Machine-learning estimates (not first-principles results)

## Pd5B2 contact on BeTe (110)
ML-r²SCAN with HSE06 band edges results
remark: this method failed a lab check
electron barrier: 1.7 eV

## TiIr contact on InAlAs2 (110)
ML-r²SCAN with HSE06 band edges results
remark: this method failed a lab check
electron barrier: 0.4 eV

## NiB contact on Si (111)
ML-r²SCAN with HSE06 band edges results
remark: this method failed a lab check
electron barrier: 0.6 eV

## LaB6 contact on AlSb (110)
ML-r²SCAN with HSE06 band edges results
remark: this method failed a lab check
electron barrier: 1.0 eV

## NiP contact on SiGe (001)
ML-r²SCAN with HSE06 band edges results
remark: this method failed a lab check
electron barrier: 0.7 eV

## Au3Zn contact on Si (001)
ML-r²SCAN with HSE06 band edges results
remark: this method failed a lab check
electron barrier: 0.7 eV

## YNi contact on CdSe (000-1)
ML-r²SCAN with HSE06 band edges results
remark: this method failed a lab check
electron barrier: -0.2 eV

## YH2 contact on GaP (001)
ML-r²SCAN with HSE06 band edges results
remark: this method failed a lab check
electron barrier: 0.8 eV

## YGa2 contact on AlSb (001)
ML-r²SCAN with HSE06 band edges results
remark: this method failed a lab check
electron barrier: 0.8 eV

## TaGe2 contact on diamond (111)
ML-r²SCAN with HSE06 band edges results
remark: this method failed a lab check
electron barrier: 4.1 eV

## TiRu contact on AlSb (001)
ML-r²SCAN with HSE06 band edges results
remark: this method failed a lab check
electron barrier: 1.1 eV

## Zr2Rh contact on ZnS (110)
ML-r²SCAN with HSE06 band edges results
remark: this method failed a lab check
electron barrier: 1.0 eV

## ScRu contact on CdTe (110)
ML-r²SCAN with HSE06 band edges results
remark: this method failed a lab check
electron barrier: -0.1 eV

## YAu contact on diamond (110)
ML-r²SCAN with HSE06 band edges results
remark: this method failed a lab check
electron barrier: 4.3 eV

## Ir contact on c-BN (110)
ML-r²SCAN with HSE06 band edges results
remark: this method failed a lab check
electron barrier: 3.3 eV

## VNi3 on GaN(000-1)
ML-r²SCAN with HSE06 band edges results
remark: this method failed a lab check
electron barrier: 1.0 eV

## ZrCu5 on Si(111)
ML-r²SCAN with HSE06 band edges results
remark: this method failed a lab check
electron barrier: 0.3 eV

## ScIr contact on GaN (0001)
ML-r²SCAN with HSE06 band edges results
remark: this method failed a lab check
electron barrier: 0.6 eV

## ScIn3 contact on 6H-SiC (0001)
ML-r²SCAN with HSE06 band edges results
remark: this method failed a lab check
electron barrier: 1.0 eV

## C49-TiSi2 contact on GaN (0001)
ML-r²SCAN with HSE06 band edges results
remark: this method failed a lab check
electron barrier: 0.5 eV

## CoAl contact on F-terminated diamond (001)
ML-r²SCAN with HSE06 band edges results
remark: this method failed a lab check
electron barrier: 1.3 eV

## Zr2Ni on Ge(001)
ML-r²SCAN with HSE06 band edges results
remark: this method failed a lab check
electron barrier: 0.4 eV

## Ti2Cu3 contact on InGaP2 (001)
ML-r²SCAN with HSE06 band edges results
remark: this method failed a lab check
electron barrier: 0.7 eV

## Ti3Pd5 on O-terminated diamond(001)
ML-r²SCAN with HSE06 band edges results
remark: this method failed a lab check
electron barrier: 2.8 eV